These notes report only estimates from a machine-learned model of what the named methods would give, not calculations or measurements. Some random noise has been added.

Modelling the Ti_i defect at the junction of NbCrN and Si(001) (remark: an idealized interface) with ML-predicted r2SCAN, one finds that the energy of segregation (dopant at the optimal interface site minus dopant in the semiconductor) is -3.02 eV.
ML-predicted r2SCAN puts the best-site segregation energy for the Mo_i defect at the boundary between SiGe(110) and a film of Gd$_3$Si$_5$ (AlB2 type with ordered vacancies) (remark: an idealized interface) at -3.21 eV.
The value we adopt for the ML-predicted r2SCAN interface segregation energy of a substitutional S atom at an interface site in the a-Sc$_{0.9}$Al$_{0.1}$O$_{1.5}$/Si(001) stack (remark: an idealized interface; a learned potential made the glass) is -1.3 eV.
For the Be-on-Si substitution located at the SiGe(001)/a-ScTaO$_4$ boundary (remark: an idealized interface; a learned potential made the glass), the best-site segregation energy (interface minus semiconductor interior) expected from ML-predicted r2SCAN is -1.0 eV.
Using ML-predicted r2SCAN, we find that the dopant segregation energy for the Co_i defect at an interface site in the ScIr$_2$ (relaxed from COD 2310175)/SiGe(110) stack (remark: an idealized interface) is about -1.8 eV.
Note that the ML-predicted r2SCAN interface segregation energy (referenced to the dopant inside the semiconductor, negative if the best interface site attracts it) for a single F interstitial at the interface between CoSi$_2$ and Ge(001) (remark: an idealized interface) is -1.9 eV.
ML-predicted r2SCAN segregation energy (final minus initial energy as the dopant leaves the semiconductor interior for the best interface site) for Ge substituting for Si at the interface of Si(001) with an overlayer of Pt$_2$Ge (remark: an idealized interface): 0.2 eV.
If ML-predicted r2SCAN is used for an interface between a-ZrO$_{1.71}$N$_{0.19}$ and SiGe$_3$(001) containing an interstitial Li atom (remark: an idealized interface; a learned potential made the glass), the resulting bulk-to-interface transfer energy (dopant energy at the best interface site minus that in the semiconductor) is about -1.98 eV.
Checked the ML-predicted r2SCAN segregation energy (negative when the best interface site is more stable than a site inside the semiconductor) for the Sb-on-Si substitution located at the Si(001)/Zn (hcp) boundary (remark: an idealized interface) and got -1.2 eV.
As for the O interstitial at the buried interface of Cu$_2$As-covered Si(001) (remark: an idealized interface), the segregation energy (best interface site versus semiconductor bulk, negative values favour pile-up) with ML-predicted r2SCAN comes out at -0.2 eV.
The ML-predicted r2SCAN functional places the interfacial segregation energy (energy at the preferred interface site, taking the semiconductor interior as zero) for a substitutional Mg atom located at the Si(111)/Nb$_3$In (relaxed from COD 1538629) boundary (remark: an idealized interface) at -3.27 eV.
